Estimates for ideal, clean interfaces

Calculations on cubic Laves phase NdMg<sub>2</sub>(110) on orthorhombic SiSe<sub>2</sub>(010) with estimated r2SCAN+rVV10 (remark: this method failed a lab check: work of separation) yield a work of separation of 1.44 J/m².
Calculations on body-centered cubic Mo(110) on tetragonal Ga<sub>2</sub>AsP(100) [zincblende (110)] with estimated r2SCAN+rVV10 (remark: this method failed a lab check: work of separation) yield a work of separation of 2.9 J/m².